Compound  Space group  System  Method  κ$_L$ (isotopically pure) [W m⁻¹ K⁻¹]
Ca2Hf7O16  R-3  at 300 K  ML-DFT-r2SCAN  5